# Approximate values from a learned model for materials that may not exist

Crystal	Functional	Remark	Static dielectric constant
amorphous Sb37Se55S8	ML-r²SCAN	a learned potential made the glass	27.8